Surrogate-model predictions

hexagonal Ti5Si3(10-11) on a fcc Co(111) substrate; ML-estimated r2SCAN+rVV10; interfacial work of separation: 4.1 J/m^2
cubic CoAl(110) on an orthorhombic ZrPtGe(101) substrate; ML-estimated r2SCAN+rVV10; interfacial work of separation: 3.6 J/m^2
C15 YRh2(110) on an orthorhombic NdGaO3(001) substrate; ML-estimated r2SCAN+rVV10 (remark: this method failed a lab check: work of separation); interfacial work of separation: 2.4 J/m^2
cubic ZrRu(110) on a hexagonal Hf5Ge3(10-10) substrate; ML-estimated r2SCAN+rVV10; interfacial work of separation: 4.4 J/m^2
orthorhombic MgTi2O5(110) on a cubic Rb2SnCl6(100) substrate; ML-estimated r2SCAN+rVV10; interfacial work of separation: 0.3 J/m^2
cubic YB6(110) on a pyrite-type PdAs2(100) substrate; ML-estimated r2SCAN+rVV10; interfacial work of separation: 1.9 J/m^2
tetragonal BaNb7O9(001) on an orthorhombic BaZnF4(010) substrate; ML-estimated r2SCAN+rVV10 (remark: this method failed a lab check: work of separation); interfacial work of separation: 1 J/m^2
Pm-3m ScAl3(110) on Pnma ZrGe(001); ML-estimated r2SCAN+rVV10; interfacial work of separation: 2.1 J/m^2
hexagonal ScB2(11-20) on a cubic LuRh2(110) substrate; ML-estimated r2SCAN+rVV10; interfacial work of separation: 4.5 J/m^2
Fm-3m Ni(100) on R-3m CaCN2(01-12); ML-estimated r2SCAN+rVV10 (remark: this method failed a lab check: work of separation); interfacial work of separation: 1 J/m^2
tetragonal LaCuOS(102) on a tetragonal ZnF2(100) substrate; ML-estimated r2SCAN+rVV10; interfacial work of separation: 0.8 J/m^2
cubic Nb3Ge(110) on a monoclinic PbTi3O7(100) substrate; ML-estimated r2SCAN+rVV10 (remark: this method failed a lab check: work of separation); interfacial work of separation: 2.2 J/m^2